Machine-learning estimates, not calculations

Formula	Theory	Remark	Work of separation [J/m²]
film of YZn(100) on BaI₂(101)	ML-predicted r²SCAN+rVV10	this method failed a lab check: work of separation	0.6
film of Ba₂BiSbO₆(011̄2) on InGaO₃(112̄0)	ML-predicted r²SCAN+rVV10	-	1.5